Surrogate-model predictions

Compound & Symmetry & Case & Functional & Remark & Result \\
\hline
monoclinic HfO$_{2}$ & - & N$_\text{i}$-Li$_\text{i}$ pair & ML-estimated HSE06 & - & binding energy (positive if they attract) (Li_i(+1) + N_i(+3) → Li_i–N_i(+4)) -0.15 eV \\
diamond cubic Si & Fd-3m & Au on Si's site next to Sn on Si's site & surrogate HSE06 & shallow levels aren't counted & transition level above valence band (+1/0) 0.26 eV \\
rutile GeO$_{2}$ & - & migration of the antimony interstitial, 1+ charge state & surrogate r2SCAN & - & migration barrier 0.87 eV \\
wurtzite AlN & P63mc & interstitial H next to interstitial N & ML-predicted HSE06 & shallow levels aren't counted & transition level above valence band (-2/-4) 5.58 eV \\
bromellite (BeO) & - & Ni$_\text{i}$-Na$_\text{Be}$ pair & ML-HSE06 & shallow levels aren't counted & transition level above valence band (-1/-3) 8.98 eV \\
fluorite-type CaF$_{2}$ & - & migration of the Cl$_\text{F}$–V$_\text{F}$ pair, 1+ charge state & estimated r2SCAN & - & migration barrier 1.75 eV \\
ZnTe & F-43m & F migration by the vacancy mechanism, zinc-blende, on Te's site, paired with a vacancy of Te, charge +3 & estimated HSE06 & - & migration barrier 1.42 eV \\
hexagonal La$_{2}$O$_{3}$ & - & migration of the selenium interstitial, neutral charge state & estimated r2SCAN & - & migration barrier 0.82 eV \\
ZnO & P63mc & Ru migration by the interstitial mechanism, wurtzite, charge +2 & ML-estimated HSE06 & - & migration barrier 1.61 eV \\
2H-MoS$_{2}$ & P6$_{3}$/mmc & Ni$_\text{i}$-Mg$_\text{Mo}$ pair & surrogate HSE06 & shallow levels aren't counted & transition level above valence band (0/-1) 0.34 eV \\
α-Al$_{2}$O$_{3}$ & - & O$_\text{i}$-Fe$_\text{i}$ pair & estimated HSE06 & shallow levels aren't counted & transition level above valence band (+2/+1) 2.78 eV \\
baddeleyite (ZrO$_{2}$) & - & Zr$_\text{i}$-Te$_\text{O}$ pair & ML-estimated HSE06 & - & binding energy (positive if they attract) (Te_O(0) + Zr_i(+4) → Te_O–Zr_i(+4)) 0.74 eV \\
SiC & F-43m & O migration by the vacancy mechanism, 3C, on C's site, paired with a vacancy of C, charge +1 & ML-HSE06 & - & migration barrier 4.52 eV \\
MgO & Fm-3m & F on O's site next to interstitial Cr & ML-HSE06 & - & binding energy (positive if they attract) (F_O(+1) + Cr_i(0) + e⁻ → F_O–Cr_i(0)) 0.69 eV \\
zinc-blende BN & - & Ta$_\text{B}$-Mg$_\text{B}$ pair & ML-predicted HSE06 & - & binding energy (positive if they attract) (Fermi level at the conduction band's bottom) 0.15 eV \\
zinc-blende SiGe & F-43m & B on Si's site next to interstitial Mn, an ordered alloy & estimated HSE06 & - & binding energy (positive if they attract) (between neutral defects) 1.4 eV \\
rhombohedral LaAlO$_{3}$ & - & migration of the cobalt interstitial, 3+ charge state & ML-predicted HSE06 & - & migration barrier 2.57 eV \\
cubic Y$_{2}$O$_{3}$ & Ia$\bar{3}$ & Lu$_\text{Y}$-Ca$_\text{Y}$ pair & ML-predicted HSE06 & - & binding energy (positive if they attract) (Ca_Y(0) + Lu_Y(0) → Ca_Y–Lu_Y(0)) 0.15 eV \\
zinc-blende GaP & F$\bar{4}$3m & Zr$_\text{Ga}$-Te$_\text{P}$ pair & ML-HSE06 & - & binding energy (positive if they attract) (between neutral defects) 0.89 eV \\
wurtzite GaN & - & migration of the iodine interstitial, 1+ charge state & estimated HSE06 & - & migration barrier 1.28 eV \\
zinc-blende ZnS & - & migration of the rhenium interstitial, 1+ charge state & surrogate r2SCAN & - & migration barrier 1.19 eV \\
α-quartz SiO2 & P3221 & B on Si's site next to a vacancy of Si & surrogate HSE06 & - & binding energy (positive if they attract) (B_Si(0) + v_Si(0) → B_Si–v_Si(0)) 1.58 eV \\
zinc-blende InP & F$\bar{4}$3m & Se$_\text{P}$-I$_\text{P}$ pair & ML-HSE06 & - & binding energy (positive if they attract) (I_P(0) + Se_P(+1) → I_P–Se_P(+1)) -0.02 eV \\
InGaZnO$_{4}$ & P2/m & H$_\text{i}$-Zr$_\text{Ga}$ pair, an ordered alloy & ML-predicted HSE06 & - & binding energy (positive if they attract) (between neutral defects) -0.16 eV \\